A fitted model's guesses

We ran ML-r²SCAN and HSE06 on GeTcO₃ in Pnma and found that its below-gap reflectance is 0.208.

We ran ML-r2SCAN meta-GGA on Mg9MnIr12W3 in P4/mmm and found that its transverse contraction ratio is 0.272.

When BiAs₃Se₆ in P2₁/m is calculated with ML-r²SCAN+rVV10 and r²SCAN, the total infrared absorption intensity is 5056 km/mol.

We ran ML-r²SCAN+rVV10 on B₄H₅N₃S in P2₁/c and found that its predicted Eg^dir is 4.25 eV.

We ran ML-r2SCAN meta-GGA on TiSc₇NaSi₉ in Cmcm and found that its largest gap in the phonon spectrum is 5 cm-1.

We ran ML-r2SCAN meta-GGA on ZnCuCoHf in F-43m and found that its transverse acoustic velocity is 2.34 km/s.

When Hf3Si2P in Immm is calculated with ML-r2SCAN meta-GGA, the RMS Fermi velocity is 6.95 ×10⁵ m/s.

When interstitial Ge in ZrNb2Cl6 in P-1 is calculated with ML-r²SCAN+rVV10, against HSE06's band edges, the trap depth of the deepest defect level, relative to the nearest band edge is 0.63 eV.